MgGaPd2Ge4 (space group Amm2) was studied in ML-DFT-r2SCAN, where its plasma frequency equals 4.96 eV.
Within ML-DFT-r2SCAN, Y2ZnAl5 (space group Pbam) is found to have a plasma frequency of 5.07 eV.
Ta4Au2In5 (space group P2/m) was studied in ML-DFT-r2SCAN, where its plasma frequency equals 2.85 eV.
Ni3RuB2 (space group C2/m) was studied in ML-DFT-r2SCAN, where its plasma frequency equals 3.41 eV.